# Neural-network predictions (not calculations)

Hf₃SiN (Cmcm, No. 63)
functional: ML-DFT (r2SCAN)
remark: probably metallic, and in good metals electrons carry most of the heat
minimum lattice thermal conductivity: 0.99 W/(m K)

Hf₄CTe₃ (Cmmm, No. 65)
functional: ML-DFT (r2SCAN)
remark: probably metallic, and in good metals electrons carry most of the heat
minimum lattice thermal conductivity: 0.624 W/(m K)